Surrogate-model predictions

According to ML-r²SCAN+rVV10, a cubic Ir (111)/MAX-phase Ti₂AlN (0001) stack has an interfacial work of separation of 6.52 J/m².
According to ML-r²SCAN+rVV10, an orthorhombic InS (010)/spinel MgSc₂S₄ (110) stack has an interfacial work of separation of 0.7 J/m².
At the ML-r²SCAN+rVV10 level, a hexagonal Zr₅Ge₃ (101̄0)/cubic YP (100) stack shows an interfacial work of separation of 2.24 J/m².
At the ML-r²SCAN+rVV10 level, TiN (001) on a Ti-terminated 211 MAX-structured Ti₂SnC (0001) substrate (remark: this method has passed no lab check, and failed one on pairs that react) shows an interfacial work of separation of 3.02 J/m².
According to ML-r²SCAN+rVV10, an orthorhombic AgCu₂PS₄ (010)/tetragonal ZrO₂ (101) stack has an interfacial work of separation of 0.7 J/m².
At the ML-r²SCAN+rVV10 level, a cubic PdCu₃ (110)/rhombohedral RbLuO₂ (101̄4) stack (remark: this method failed a lab check: work of separation) shows an interfacial work of separation of 1.2 J/m².
At the ML-r²SCAN+rVV10 level, a cubic TiIr₃ (110)/tetragonal CuGaS₂ (110) stack (remark: this method failed a lab check: work of separation) shows an interfacial work of separation of 2.66 J/m².
At the ML-r²SCAN+rVV10 level, a cubic MgPd (100)/monoclinic MnPS₃ (001) stack (remark: this method failed a lab check: work of separation) shows an interfacial work of separation of 1.1 J/m².
According to ML-r²SCAN+rVV10, a NaCl-type NdSb (100)/A15 Cr₃Si (100) stack has an interfacial work of separation of 2.73 J/m².
At the ML-r²SCAN+rVV10 level, Sc (0001) on an anti-CdI2-structured Nb₂C (011̄1) substrate (remark: this method has passed no lab check, and failed one on pairs that react) shows an interfacial work of separation of 3.49 J/m².
According to ML-r²SCAN+rVV10, a monoclinic Pt₆Si₅ (001)/tetragonal YPO₄ (100) stack (remark: this method failed a lab check: work of separation) has an interfacial work of separation of 0.99 J/m².
At the ML-r²SCAN+rVV10 level, a tetragonal MnIr (110)/L21 Co₂MnAl (111) stack shows an interfacial work of separation of 4.61 J/m².
At the ML-r²SCAN+rVV10 level, a cubic Pd₁₃Te₃ (111)/cubic LaNi₂ (111) stack shows an interfacial work of separation of 3.19 J/m².
According to ML-r²SCAN+rVV10, CoAl (110) on a β-YF3-structured YF₃ (010) substrate (remark: this method failed a lab check: a work of adhesion's change between two substrates) has an interfacial work of separation of 0.31 J/m².
At the ML-r²SCAN+rVV10 level, a bcc Li (111)/α-Ta (100) stack shows an interfacial work of separation of 1.97 J/m².
At the ML-r²SCAN+rVV10 level, Pbcn Mo2C(111) on I41md NbAs(101) shows an interfacial work of separation of 3.44 J/m².
At the ML-r²SCAN+rVV10 level, a fcc Pt (111)/1T-PtTe₂ (0001) stack shows an interfacial work of separation of 1.85 J/m².
At the ML-r²SCAN+rVV10 level, a L12 VIr₃ (111)/thortveitite-type Lu₂Si₂O₇ (110) stack (remark: this method failed a lab check: work of separation) shows an interfacial work of separation of 1.32 J/m².
At the ML-r²SCAN+rVV10 level, P4132 Nb3Al2C(100) on Fm-3m BaTe(100) (remark: this method failed a lab check: work of separation) shows an interfacial work of separation of 1.42 J/m².
According to ML-r²SCAN+rVV10, an orthorhombic Cu₂GeTe₃ (101)/trigonal SrMg₂Bi₂ (0001) stack (remark: this method failed a lab check: work of separation) has an interfacial work of separation of 0.71 J/m².
At the ML-r²SCAN+rVV10 level, Al (001) on a Fe2P-structured Pd₂Si (101̄1) substrate (remark: this method has passed no lab check, and failed one on pairs that react) shows an interfacial work of separation of 2.78 J/m².
At the ML-r²SCAN+rVV10 level, P63/mmc Ti2GaN(0001) on Fm-3m Al(111) shows an interfacial work of separation of 4.01 J/m².
According to ML-r²SCAN+rVV10, a tetragonal BaTiO₃ (110)/trigonal Si₃N₄ (101̄0) stack has an interfacial work of separation of 2.76 J/m².
At the ML-r²SCAN+rVV10 level, Fm-3m Cu(111) on R-3m LiPb(01-12) shows an interfacial work of separation of 1.78 J/m².